Machine-learning estimates, not calculations

crystal; system; method; remark; result
α-Al2O3; P_O-V_O complex; ML-HSE06; shallow levels aren't counted; +2/+1 level relative to the VBM 2.7 eV
monoclinic HfO2; single H interstitial in the first coordination shell of B on the Hf sublattice; ML-HSE06; shallow levels aren't counted; E_C − ε(0/-2) 1.52 eV